Predictions of a model fitted to DFT for known or invented materials:

When In(101) deposited on Mg-ended KMgF3(001) is calculated with ML-r²SCAN+rVV10 with HSE06 band edges, the n-type SBH is 4.23 eV.

We ran ML-r²SCAN+rVV10 with HSE06 band edges on V(110) deposited on Sr-ended SrZrO3(101) and found that its n-type SBH is 0.79 eV.

We ran ML-r²SCAN+rVV10 with HSE06 band edges on AgMg(110) on CaCO3(10−14) (calcite structure) and found that its n-type SBH is 2.60 eV.

When CuAu(101) deposited on YVO4(100) is calculated with ML-r²SCAN+rVV10 with HSE06 band edges, the n-type SBH is 0.49 eV.

We ran ML-r²SCAN+rVV10 with HSE06 band edges on NiAl(110) on K-ended KMgF3(001) (cubic perovskite structure) and found that its n-type SBH is 4.35 eV.

We ran ML-r²SCAN+rVV10 with HSE06 band edges on Cr(110) deposited on CdF2(111) and found that its n-type SBH is 0.17 eV.

We ran ML-r²SCAN+rVV10 with HSE06 band edges on Bi(0001) deposited on ZnGa2O4(001) and found that its n-type SBH is 1.04 eV.

When CuAu(101) on LaInO3(100) (orthorhombic perovskite structure) is calculated with ML-r²SCAN+rVV10 with HSE06 band edges, the n-type SBH is 1.82 eV.

When Ni(001) on Bi2O3(010) (bismite structure) is calculated with ML-r²SCAN+rVV10 with HSE06 band edges, the n-type SBH is 1.26 eV.

We ran ML-r²SCAN+rVV10 with HSE06 band edges on Hf(0001) on LaAlO3(11−20) (rhombohedral perovskite structure) and found that its n-type SBH is 0.96 eV.

We ran ML-r²SCAN+rVV10 with HSE06 band edges on Mo(110) deposited on MgAl2O4(001) and found that its n-type SBH is 2.84 eV.

We ran ML-r²SCAN+rVV10 with HSE06 band edges on TiN(001) deposited on MgCO3(10−14) and found that its n-type SBH is 1.39 eV.

We ran ML-r²SCAN+rVV10 with HSE06 band edges on Ni(001) deposited on Sr2TiO4(001) and found that its n-type SBH is 0.56 eV.

We ran ML-r²SCAN+rVV10 with HSE06 band edges on Pd(111) deposited on K-ended KMgF3(001) and found that its n-type SBH is 5.92 eV.

We ran ML-r²SCAN+rVV10 with HSE06 band edges on Ir(111) deposited on Li2O(111) and found that its n-type SBH is 5.47 eV.

When Cd(0001) deposited on Y2SiO5(−111) is calculated with ML-r²SCAN+rVV10 with HSE06 band edges, the n-type SBH is 2.81 eV.

When TiN(001) deposited on BaO(110) is calculated with ML-r²SCAN+rVV10 with HSE06 band edges, the n-type SBH is -0.05 eV.

When Sb(0001) deposited on corundum-type Al2O3(01−12) is calculated with ML-r²SCAN+rVV10 with HSE06 band edges, the n-type SBH is 4.69 eV.

We ran ML-r²SCAN+rVV10 with HSE06 band edges on Ce(111) on BaO-ended BaZrO3(001) (cubic perovskite structure) and found that its n-type SBH is 0.50 eV.

When Tl(0001) deposited on YOF(0001) is calculated with ML-r²SCAN+rVV10 with HSE06 band edges, the n-type SBH is 2.44 eV.

We ran ML-r²SCAN+rVV10 with HSE06 band edges on Sc(0001) deposited on rutile-type GeO2(110) and found that its n-type SBH is 0.29 eV.

When Mo(110) on YTaO4(−111) (M′-fergusonite structure) is calculated with ML-r²SCAN+rVV10 with HSE06 band edges, the n-type SBH is 1.55 eV.

We ran ML-r²SCAN+rVV10 with HSE06 band edges on Cu(001) deposited on Sb2O3(100) and found that its n-type SBH is 1.06 eV.

When Mg(0001) on NaCl(110) (rock salt structure) is calculated with ML-r²SCAN+rVV10 with HSE06 band edges, the n-type SBH is 2.11 eV.

When Pt(001) on YTaO4(−111) (M′-fergusonite structure) is calculated with ML-r²SCAN+rVV10 with HSE06 band edges, the n-type SBH is 2.59 eV.

We ran ML-r²SCAN+rVV10 with HSE06 band edges on Sb(0001) on SrO(001) (rock salt structure) and found that its n-type SBH is 3.51 eV.

We ran ML-r²SCAN+rVV10 with HSE06 band edges on CuZn(110) deposited on B2O3(01−11) and found that its n-type SBH is 3.25 eV.

We ran ML-r²SCAN+rVV10 with HSE06 band edges on Pt(111) deposited on quartz-type SiO2(0001) and found that its n-type SBH is 3.51 eV.

We ran ML-r²SCAN+rVV10 with HSE06 band edges on Pd(111) deposited on BP(110) and found that its n-type SBH is 1.44 eV.

We ran ML-r²SCAN+rVV10 with HSE06 band edges on CuAu(101) deposited on Al2SiO5(101) and found that its n-type SBH is 3.15 eV.

When NiAl(110) deposited on NaTaO3(120) is calculated with ML-r²SCAN+rVV10 with HSE06 band edges, the n-type SBH is 0.03 eV.

We ran ML-r²SCAN+rVV10 with HSE06 band edges on CuAu(101) deposited on NaCl(110) and found that its n-type SBH is 3.01 eV.